Neural-network predictions for real and hypothetical materials:

crystal; space group; system; method; IP [eV]
Cs2NaAlF6(10-17) slab; R-3m; from the bulk band edges; ML-HSE06 hybrid DFT; 8.43